## P42/mnm GeO2(100) on Pmc21 AlGaN2(010) [wurtzite (10-10)]
ML-r2SCAN+rVV10 with HSE06 band edges results
valence offset (film less substrate): -1.6 eV

## XeF4(10-2) on zinc-blende BN(110)
ML-r2SCAN+rVV10 with HSE06 band edges results
valence offset (film less substrate): -0.5 eV

## SnO2(100) on FeSi(100)
ML-r2SCAN+rVV10 with HSE06 band edges results
valence offset (film less substrate): -2.5 eV

## Fm-3m Na2O(111) on Fd-3m Ag2MoO4(111)
ML-r2SCAN+rVV10 with HSE06 band edges results
valence offset (film less substrate): 0.4 eV

## R-3m RbTbSe2(0001) on Pmn21 Cu2MgSiSe4(110)
ML-r2SCAN+rVV10 with HSE06 band edges results
remark: 4f levels left out
valence offset (film less substrate): 2.1 eV

## R-3 Y6WO12(01-12) on Pnna BiTaO4(010)
ML-r2SCAN+rVV10 with HSE06 band edges results
valence offset (film less substrate): -0.2 eV

## AlInP2(112) [zincblende (110)] on CaPtF6(01-12)
ML-r2SCAN+rVV10 with HSE06 band edges results
valence offset (film less substrate): 3.2 eV

## R-3m CuRhO2(01-12) on Cmcm BaZnOS(010)
ML-r2SCAN+rVV10 with HSE06 band edges results
valence offset (film less substrate): 0.9 eV

## P-3m1 Sm2O2S(01-11) on Pmc21 ScAlN2(110) [wurtzite (10-10)]
ML-r2SCAN+rVV10 with HSE06 band edges results
remark: 4f levels left out
valence offset (film less substrate): -0.4 eV

## P-3m1 SnS2(0001) on I-42d ZnCN2(110)
ML-r2SCAN+rVV10 with HSE06 band edges results
valence offset (film less substrate): -0.2 eV

## FeSe2(010) on cubic ZrO2(110)
ML-r2SCAN+rVV10 with HSE06 band edges results
valence offset (film less substrate): 1.8 eV

## Pmc21 ScAlN2(010) [wurtzite (10-10)] on P-62m CaP(10-10)
ML-r2SCAN+rVV10 with HSE06 band edges results
valence offset (film less substrate): -1.9 eV

## hexagonal CdS(10-10) on KCuO2(010)
ML-r2SCAN+rVV10 with HSE06 band edges results
valence offset (film less substrate): -0.2 eV

## Bi2OS2(001) on InAs(111)A
ML-r2SCAN+rVV10 with HSE06 band edges results
valence offset (film less substrate): -1.0 eV

## CdCN2(01-12) on TmN(100)
ML-r2SCAN+rVV10 with HSE06 band edges results
remark: 4f levels left out
valence offset (film less substrate): -1.4 eV

## trigonal SiO2(10-10) on trigonal SiO2(01-11)
ML-r2SCAN+rVV10 with HSE06 band edges results
valence offset (film less substrate): -0.2 eV